| formula | space group | theory | electronic polarizability [Å³ per formula unit] |
|---|---|---|---|
| RbNdZn6SiS13 | P21 | ML-r2SCAN and r2SCAN+rVV10 | 58.3 |
| HgIn2S4 | Fd-3m | ML-HSE | 26.3 |